# Neural-network predictions for materials that may not exist (not first-principles results)

[ML-r2SCAN] Au2 Ba5 Sc8 Zn4 (No. 2), (0 0 1) facet: surface energy γ = 0.36 J/m^2
[ML-r2SCAN] Ti29HWN33 (R3m), (10-14) surface: surface energy γ = 1.81 J/m^2
[ML-r2SCAN+rVV10] Cs2 La1 Nd1 Te4 (No. 10), (1 0 -1) facet: surface energy γ = 0.36 J/m^2
[ML-r2SCAN] Sn2Ti3SiO12 (Cmm2), (221) surface: surface energy γ = 1.08 J/m^2
[ML-r2SCAN] Ir6 La1 Sb4 (No. 187), (20-21) facet: surface energy γ = 1.09 J/m^2
[ML-r2SCAN+rVV10] Rh1 Sc2 Si1 (No. 43), (0 1 0) facet: surface energy γ = 1.69 J/m^2
[ML-r2SCAN+rVV10] O4 Sn1 Sr2 (No. 62), (0 0 1) facet: surface energy γ = 0.91 J/m^2
[ML-r2SCAN] Au3 Ca2 Mg1 (No. 164), (0001) facet: surface energy γ = 0.74 J/m^2